Neural-network predictions for materials that may not exist (not first-principles results):

With ML-r²SCAN+rVV10 with HSE06 band edges, we obtain for orthorhombic Si₂N₂O (100)/tetragonal SnO (001) a valence band offset of Si₂N₂O with respect to SnO of -3.28 eV.
With ML-r²SCAN+rVV10 with HSE06 band edges, we obtain for X₁-La₂SiO₅ (010)/tetragonal CdZnTe₂ (100) [zincblende (110)] a valence band offset of La₂SiO₅ with respect to CdZnTe₂ of -2.54 eV.
With ML-r²SCAN+rVV10 with HSE06 band edges, we obtain for orthorhombic SrZrO₃ (010)/α-Cr₂O₃ (0001) a valence band offset of SrZrO₃ with respect to Cr₂O₃ of -0.66 eV.
Calculations on Fm-3m Na2Te(110) on I4/mmm K2HgO2(001) with ML-r²SCAN+rVV10 with HSE06 band edges yield a valence band offset of Na₂Te with respect to K₂HgO₂ of 0.81 eV.
Calculations on F-43m SiC(110) on P-4m2 HgCdTe2(001) [zincblende (100)] with ML-r²SCAN+rVV10 with HSE06 band edges yield a valence band offset of SiC with respect to HgCdTe₂ of -0.99 eV.
Calculations on monoclinic ScNbO₄ (110)/cubic ZnAl₂O₄ (110) with ML-r²SCAN+rVV10 with HSE06 band edges yield a valence band offset of ScNbO₄ with respect to ZnAl₂O₄ of -0.48 eV.
With ML-r²SCAN+rVV10 with HSE06 band edges, we obtain for orthorhombic Ta₃I₇ (001)/tetragonal SmSF (001) (remark: 4f levels left out) a valence band offset of Ta₃I₇ with respect to SmSF of 1.14 eV.
Calculations on mullite-type Bi₂Al₄O₉ (100)/monoclinic ZnV₂O₆ (101̄) with ML-r²SCAN+rVV10 with HSE06 band edges yield a valence band offset of Bi₂Al₄O₉ with respect to ZnV₂O₆ of 1.79 eV.
With ML-r²SCAN+rVV10 with HSE06 band edges, we obtain for P63/mmc CaIn2P2(0001) on Fd-3m ZnAl2S4(111) a valence band offset of CaIn₂P₂ with respect to ZnAl₂S₄ of 2.01 eV.
With ML-r²SCAN+rVV10 with HSE06 band edges, we obtain for rhombohedral SrNiF₆ (101̄0)/monoclinic TiS₃ (101) a valence band offset of SrNiF₆ with respect to TiS₃ of -3.16 eV.
With ML-r²SCAN+rVV10 with HSE06 band edges, we obtain for C2/c BiO2(100) on P2/c YTaO4(001) a valence band offset of BiO₂ with respect to YTaO₄ of 1.47 eV.
Calculations on cubic K₂PdCl₆ (111)/cubic Ge (110), lattice match 2 with ML-r²SCAN+rVV10 with HSE06 band edges yield a valence band offset of K₂PdCl₆ with respect to Ge of -1.69 eV.